Within ML-r2SCAN+rVV10, tungsten(110)/Ga-terminated Ti₂GaC(0001) (211 MAX structure) (remark: this method failed a lab check) is found to have a work of separation W_sep of 4.42 J/m².
Within ML-r2SCAN+rVV10, Mg(0001) on Mo2N(001) (anti-anatase structure) (remark: this method failed a lab check) is found to have a work of separation W_sep of 2.19 J/m².
chromium(110)/Pd-terminated PdCoO₂(0001) (delafossite structure) was studied in ML-r2SCAN+rVV10 (remark: this method failed a lab check), where its work of separation W_sep equals 5.32 J/m².
Within ML-r2SCAN+rVV10, Os(0001) on TiB(210) (FeB structure) (remark: this method failed a lab check) is found to have a work of separation W_sep of 5.15 J/m².
lithium(110)/N-terminated Ti₃AlN(111) (antiperovskite structure) was studied in ML-r2SCAN+rVV10 (remark: this method failed a lab check), where its work of separation W_sep equals 2.08 J/m².
Within ML-r2SCAN+rVV10, sodium(110)/SrVO₃(110) (cubic perovskite structure) (remark: this method failed a lab check) is found to have a work of separation W_sep of 1.00 J/m².
Within ML-r2SCAN+rVV10, ruthenium aluminide (110)/Si-terminated lanthanum oxyorthosilicate (010) (X1 oxyorthosilicate structure) (remark: this method failed a lab check) is found to have a work of separation W_sep of 1.05 J/m².
platinum(111)/N-terminated tantalum nitride (0001) (tungsten carbide structure) was studied in ML-r2SCAN+rVV10 (remark: this method failed a lab check), where its work of separation W_sep equals 2.61 J/m².
Pt(001) on B-ended MgB2(0001) (aluminium diboride structure) was studied in ML-r2SCAN+rVV10 (remark: this method failed a lab check), where its work of separation W_sep equals 5.09 J/m².
Within ML-r2SCAN+rVV10, cobalt aluminide (110)/barium tungstate (001) (scheelite structure) (remark: this method failed a lab check) is found to have a work of separation W_sep of 0.68 J/m².
nickel(111)/molybdenum dioxide (010) (tugarinovite structure) was studied in ML-r2SCAN+rVV10 (remark: this method failed a lab check), where its work of separation W_sep equals 1.84 J/m².
Within ML-r2SCAN+rVV10, Cd(0001) on TiB(101) (FeB structure) (remark: this method failed a lab check) is found to have a work of separation W_sep of 1.98 J/m².